InMgCuTe$_{3}$ (C222) was studied in ML-r²SCAN and r²SCAN+rVV10, where its static dielectric constant equals 10.7. Within ML-r²SCAN+U and HSE06, HgCr$_{3}$Tl$_{2}$F$_{12}$ (C2) is found to have a static dielectric constant of 10.9. Rb2Se3 (Cmc21) was studied in ML-r²SCAN and r²SCAN+rVV10, where its static dielectric constant equals 7.6. Ba$_{2}$B$_{2}$SiO$_{7}$ (C2/m) was studied in ML-r2SCAN, where its static dielectric constant equals 8.7.